Values estimated by a neural network for materials that may not exist.

With ML-HSE06 with spin–orbit coupling, we obtain for the junction between Ge1−xSnx (x = 0.125) and InP on In0.75Al0.25As(001) (remark: this method failed a lab check) a valence band offset of Ge0.875Sn0.125 with respect to InP of 1.01 eV. With ML-r2SCAN+rVV10, we obtain for Ge50S33Se17 glass (remark: a learned potential made the glass) a per-atom formation energy of -0.14 eV per atom. Calculations on MnGaSi (No. 107) with ML-HSE06 with spin-orbit coupling where it matters, over all directions yield an average electron effective mass of 1.03 m0. With ML-r2SCAN+rVV10, we obtain for Rb2U2S5 (No. 64) an average electron effective mass of 9.8 m0. Calculations on As4Te52Ge44 glass with ML-r2SCAN+rVV10 (remark: a learned potential made the glass) yield a per-atom formation energy of 0.07 eV per atom. With ML-r²SCAN, we obtain for V3Pd2Pt3 (Immm) a shear elastic modulus of 98 GPa. With ML-GW (G0W0@r2SCAN), we obtain for ZnSiAg2Te2Se2 (No. 82) a predicted bandgap of 1.70 eV. Calculations on Pt4Cu3Al (No. 139) with ML-r²SCAN yield a shear elastic modulus of 72 GPa. With ML-r²SCAN, we obtain for 48.1Al2O3–34.1TiO2–17.8ZrO2 glass (mol%) (remark: a learned potential made the glass) an ε(0) of 14.0. With ML-r²SCAN, we obtain for Lu8I3Br20Cl (No. 2) a predicted bandgap of 3.75 eV. Calculations on an interstitial Ni atom (Ni_i) in KAg2CuTe2 (No. 12) with an ML model of the study of a defect (r2SCAN, against HSE06's band edges) (remark: further charges may be stable) yield an E_f(defect) at EF = (EV + EC)/2 for the most favorable chemical potentials of 1.36 eV. With ML-r2SCAN+rVV10, we obtain for glassy Hf66Si29B5 (1.547 g/cm3) (remark: a learned potential made the glass) a Young's modulus E of 113 GPa. With ML-r2SCAN+rVV10 with HSE06 band edges, we obtain for Nb(110)/YF3(001) an n-type Schottky barrier height of 3.41 eV. Calculations on Cr3FeRu4Pt4Rh9 (P1) with ML-r²SCAN yield a predicted bandgap of 0.00 eV. With ML-r²SCAN, we obtain for the interface between crystalline Pt3RuC4 and amorphous HfO2 (remark: a learned potential made the glass) an unrelaxed W_sep of 1.87 J/m². Calculations on HfPtGa (No. 189) with ML-r²SCAN (remark: without LO-TO splitting) yield a highest Γ-point phonon frequency of 226 cm-1. With ML-r2SCAN and r2SCAN+rVV10, we obtain for C7H6ClNS (No. 1) a static εr of 4.00. With ML-r²SCAN, we obtain for 20.5In2O3–37.3ZnO–32.5ZrO2–9.6SnO2 glass (mol%) (remark: a learned potential made the glass) an ε(0) of 17.6. Calculations on an interstitial H atom (H_i) in ScHfRh2SbTe (No. 115) with an ML model of the study of a defect (r2SCAN, against HSE06's band edges) (remark: further charges may be stable) yield an E_f(defect) at EF = (EV + EC)/2 for the most favorable chemical potentials of 1.75 eV. With ML-r2SCAN+rVV10, we obtain for a neutral S vacancy defect (VS) in SrPdS2 (No. 141) (S-rich conditions) a formation enthalpy of 2.64 eV. With ML-r2SCAN, quasi-harmonic to first order, we obtain for FePd5 (No. 189) a mean linear thermal expansion coefficient at 300 K from r2SCAN of 13.0 10⁻⁶/K. With ML-r2SCAN on a learned potential's paths, we obtain for Mn migration by the vacancy mechanism in MnAu4Al2 (I4/mmm) (path: the easiest) a diffusion energy barrier of 1.10 eV. Calculations on a neutral O vacancy in CuRuO4 (I41md) (O-rich) with ML-r²SCAN yield a formation enthalpy of 1.10 eV. Calculations on the amorphous Sc2O3–In2AsP interface with ML-r2SCAN with hybrid band edges (remark: a learned potential made the glass; this method failed a lab check) yield a conduction-edge offset (Sc2O3 minus In2AsP) of 2.91 eV.